Provenance: each value below was estimated by a machine-learned model emulating the named method, and none was calculated or measured. Some random noise has been added.

The ML-DFT-HSE06 number for the association energy for neutral defects (isolated defects minus complex) of H on Se's site next to interstitial Ni in 2H-WSe2 (P63/mmc) is 1.0 eV.
Note that the ML-DFT-r2SCAN dopant segregation energy for interstitial vanadium at the interface between Sr and Ge(111) (remark: an idealized interface) is -1.6 eV.
Question: For Rh(001)/fluorite-type ThO2(111) with a sheet density of 3.7e14 C atoms per cm² between film and substrate (remark: this method failed a lab check: a work of adhesion's change between two substrates), what is the relaxed separation work (lower of the values for leaving the impurity on the film or on the substrate) in ML-r2SCAN+rVV10? Answer: 1.2 J/m².
For the binding energy (neutral defects, positive means attraction) for the (N(i) + W(La)) complex in hexagonal lanthanum oxide, the ML-DFT-HSE06 value is 2.9 eV.
